Provenance: each value below was estimated by a machine-learned model emulating the named method, and none was calculated or measured. Some random noise has been added.

Note on an extra Cu atom between lattice sites located at the SiGe(110)/Ir (fcc) boundary (remark: an idealized interface): segregation energy (final minus initial energy as the dopant leaves the semiconductor interior for the best interface site) with surrogate r2SCAN is -2.5 eV.
For a system consisting of an overlayer of Mo(110) on TiO2-ended cubic perovskite-type SrTiO3(001) with B at a dose of 8.2e14 cm^-2 at the buried interface (remark: not checked against measurements), the surrogate r2SCAN work of separation after relaxation is 2.2 J/m².
For Ir(111)/CaSnO3(001) (orthorhombic perovskite structure) with Mg at a coverage of 3/4 ML between film and substrate (remark: this method failed a lab check: a work of adhesion's change between two substrates), the interfacial work of separation (both surfaces relaxed, impurity retained by the one that binds it more strongly) expected from surrogate r2SCAN+rVV10 is 3.3 J/m².
Surrogate r2SCAN+rVV10 puts the interfacial work of separation for Ta(110)/AlF3(10-10) (rhombohedral trifluoride structure) with C at 0.81 monolayer coverage between film and substrate (remark: this method failed a lab check: a work of adhesion's change between two substrates) at about 1.5 J/m2.
Property: dopant segregation energy; system: the SrSi/Ge(001) heterointerface hosting the Li_i defect (remark: an idealized interface); surrogate r2SCAN value: -0.3 eV.
For the solute segregation energy (energy with the dopant at its preferred interface site less that with it in the semiconductor) of an interstitial vanadium atom in the interfacial region of NbN (rock salt)/Si(001) (remark: an idealized interface), surrogate r2SCAN yields -3.2 eV.
The surrogate r2SCAN number for the bulk-to-interface transfer energy (dopant energy at the best interface site minus that in the semiconductor) of the O interstitial at the junction of BeAu and Si(001) (remark: an idealized interface) is -1.3 eV.
We consider interstitial Hf at the junction of ScGa3 (relaxed from COD 1523115) and Si(110) (remark: an idealized interface), for which the surrogate r2SCAN energy of segregation (dopant at the optimal interface site minus dopant in the semiconductor) is -2.8 eV.
